Formula & Symmetry & Case & Functional & Remark & Result \\
\hline
CaGa$_{12}$O$_{19}$ & P6$_3$/mmc & - & ML-r²SCAN shifted to the HSE06 gap & - & birefringence at long wavelengths 0.0124 \\
RaSr$_2$V$_2$GaO$_{12}$ & P2$_1$/c & - & ML-r²SCAN+U & - & vibrational free energy (100 K) 61.8 meV/atom \\
BeHgTe2 & I-42d & - & ML-r²SCAN+rVV10 and r²SCAN & - & largest longitudinal g 10 mV m/N \\
CdGa$_4$As$_4$S & R3m & Co$_{\mathrm{Ga}}$, under the most favorable growth conditions for the defect & ML-r²SCAN with HSE06 band edges & further charges may be stable & formation energy with Fermi level at valence band top (charge 0) 1.29 eV \\
ThMoB$_4$ & Cmmm & - & ML-DFT (r2SCAN) & - & mean sound speed 5.03 km/s \\
ZrFeNi$_2$ & Cmcm & - & ML-DFT (PBEsol) & - & largest atomic moment 1.86 μB \\
BaPd2CuBi & I4mm & - & ML-DFT (r2SCAN) & - & reflectance (633 nm) 48.4 % \\
ScPd$_3$Rh$_4$ & P4/mmm & - & ML-DFT (r2SCAN) & - & absorption of a small sphere in water (400 to 700 nm) 12.1 μm²/μm³ \\
YV$_2$Bi$_4$O$_{12}$ & C2/c & - & ML-DFT (r2SCAN) & - & net magnetic moment 0.047 μB/atom \\
Y$_2$ScInO & P4/mmm & - & ML-DFT (r2SCAN) & - & unscreened plasma energy of free electrons 3.40 eV \\
Tb$_2$Zn$_2$S$_5$ & C2 & temp. 300 K & ML-DFT (r2SCAN) & - & median speed (heat carriers) 2.28 km/s \\
Nb$_5$Pd & P4/mmm & - & ML-DFT (r2SCAN) & - & reflectance (633 nm) 67.4 % \\